La3Sc2AlO9 [C2/c]; ML-r²SCAN+rVV10; shear elastic modulus: 90 GPa
La$_3$Co$_6$Cu$_2$H [C2]; ML-DFT (r2SCAN); shear elastic modulus: 28.9 GPa
Ra3Sr3Au4 [P321]; ML-DFT (r2SCAN); shear elastic modulus: 9.8 GPa
Y$_2$Co$_2$Ga [Immm]; ML-DFT (r2SCAN); shear elastic modulus: 34.3 GPa